Values estimated by a neural network for materials that may not exist (not simulated directly).

compound & symmetry & functional & result \\
\hline
tetragonal BeAl$_{7}$Te$_{14}$S$_{2}$ & I$\bar{4}$ & ML-HSEsol & high-frequency dielectric constant 7.6 \\
orthorhombic Nb$_{2}$Pd$_{3}$S$_{8}$ & Pbam & ML-r²SCAN & high-frequency dielectric constant 12 \\
tetragonal Y$_{2}$GaNiO$_{6}$ & I4$_{1}$/a & ML-HSE06, on the structure from r2SCAN+U & high-frequency dielectric constant 5.0 \\
tetragonal AgSiBO$_{4}$ & I$\bar{4}$ & ML-HSE & high-frequency dielectric constant 2.9 \\
Li2ZnGe2Bi2Se9 & P-3m1 & ML-r²SCAN & r2SCAN high-frequency relative permittivity 9 \\
C2H5N5 & P31 & ML-HSE & high-frequency dielectric constant 2.5 \\
Cs3KZn4In8As12 & P42/mmc & ML-r²SCAN & high-frequency dielectric constant 11 \\
monoclinic Ta$_{3}$NbP$_{3}$NO$_{20}$ & C2/m & ML-r²SCAN & high-frequency dielectric constant 3.6 \\
cubic Cs$_{2}$AgI & Fm$\bar{3}$m & ML-HSE & high-frequency dielectric constant 4.1 \\
monoclinic NiCoNb$_{4}$O$_{12}$ & C2 & ML-HSE06, on the structure from r2SCAN+U & high-frequency dielectric constant 5.0 \\
triclinic GeB$_{22}$C$_{7}$ & P1 & ML-HSE & high-frequency dielectric constant 7.3 \\
cubic TiVF$_{6}$ & Fm$\bar{3}$m & ML-HSE & high-frequency dielectric constant 4.3 \\
orthorhombic YAgS$_{2}$ & Pnma & ML-HSE & high-frequency dielectric constant 6.1 \\
LaCu2GaO2Se2 & P4mm & ML-r²SCAN & high-frequency dielectric constant 8.0 \\
triclinic Cs$_{2}$K$_{9}$Na$_{3}$Ce$_{10}$Ag$_{6}$O$_{30}$ & P$\bar{1}$ & ML-r²SCAN & high-frequency dielectric constant 4.1 \\
hexagonal MoB$_{2}$I$_{4}$ & P$\bar{6}$m2 & ML-HSE06, on the structure from r2SCAN+rVV10 & electronic contribution to the relative permittivity at the HSE06 level 5.6 \\
Fe1 Mo1 O6 Y2 & P2$_1$/c & ML-r2SCAN+U and HSE06 & high-frequency dielectric constant 5.3 \\
monoclinic Na$_{3}$GaO$_{3}$ & P2$_{1}$/c & ML-HSE & high-frequency dielectric constant 2.6 \\
orthorhombic RaTiOF$_{4}$ & Pbcn & ML-HSE & high-frequency dielectric constant 2.8 \\
monoclinic AcBi$_{6}$HO$_{10}$ & P2$_{1}$ & ML-HSE06, on the structure from r2SCAN & high-frequency dielectric constant 4.9 \\
triclinic Ba$_{2}$V$_{2}$S$_{7}$ & P$\bar{1}$ & ML-HSE & high-frequency dielectric constant 5.9 \\
KCo2VSe4 & I4/m & ML-r²SCAN & r2SCAN high-frequency relative permittivity 10 \\
triclinic Mg$_{4}$Zr$_{2}$Fe$_{2}$O$_{11}$ & P1 & ML-r2SCAN0 & high-frequency dielectric constant 3.7 \\
cubic Ba$_{2}$SmSbO$_{6}$ & Fm$\bar{3}$m & ML-HSE & high-frequency dielectric constant 3.8 \\
hexagonal La(BF$_{4}$)$_{3}$ & P6$_{3}$/m & ML-HSE & high-frequency dielectric constant 1.9 \\
CeMn2UO8 & I-4 & ML-HSE & high-frequency dielectric constant 6.2 \\
trigonal BaCa$_{2}$MgSi$_{2}$O$_{8}$ & P$\bar{3}$ & ML-r²SCAN & high-frequency dielectric constant 3.1 \\
tetragonal RaSrTiMnV$_{4}$O$_{16}$ & P$\bar{4}$ & ML-HSE & high-frequency dielectric constant 3.9 \\
Sr2MgOs2O7 & P-421m & ML-r2SCAN+U and HSE06 & high-frequency dielectric constant 5.4 \\
perovskite GdCrO$_{3}$ & - & ML-r2SCAN+U and HSE06 & high-frequency dielectric constant 4.8 \\
orthorhombic BaCu$_{2}$TiS$_{4}$ & I222 & ML-r²SCAN & high-frequency dielectric constant 7.2 \\
rocksalt RaO & - & ML-HSE & high-frequency dielectric constant 3.9 \\